Learned estimates of DFT results.

[ML-HSE06] Fr₂KYF₆ (Fm3̄m, cubic), F interstitial (Fᵢ) (remark: further charges may be stable): acceptor ionization energy (0/-1) = 2.11 eV
[ML-r2SCAN] CaPt₆Pd₄ (P6̄m2, hexagonal): B_0 = 195 GPa
[ML-r2SCAN] Ir (Fm3̄m, cubic), single palladium impurity atom: enthalpy of dissolution of the solute from its elemental form = 0.63 eV
[ML-r2SCAN] crystalline W3YC4 on amorphous HfO2 (remark: a learned potential made the glass; this method failed a lab check): effective work function of the metal on the dielectric = 3.92 eV
[ML-r2SCAN] TiGa2FeCu3Pt2 (Cc): predicted energy gap = 0.00 eV
[ML-r²SCAN+rVV10] hexagonal CuS(0001)/B2 NdCd(110), coincidence cell 4 (remark: this method failed a lab check): work per unit area to separate the interface into two free surfaces = 2.76 J/m2
[ML-r²SCAN+rVV10] PdP₂ (C2/c, monoclinic): B_0 = 127 GPa
[ML-r2SCAN] Ti₂MoNi (Fm3̄m, cubic): ΔE_f = -0.28 eV per atom